Predictions of a model fitted to DFT for known or invented materials (not simulated directly):

RbPu2TlSn4Cl16 in P-1 | ML-r2SCAN+rVV10 | electron effective mass: 32 m_e
glassy SiO2–La2O3–HfO2 (56.3 mol% SiO2, 19.8 mol% La2O3, 24 mol% HfO2) | ML-r2SCAN+rVV10 (remark: a learned potential made the glass) | density: 5.16 g/cm³
Ho2Mg2TiBeO8 in C2/c | ML-r2SCAN+rVV10 | formation energy: -3.42 eV/atom
Ca2MnAs2(100) surface in Ibam | ML-r2SCAN+rVV10 | surface energy: 0.88 J/m2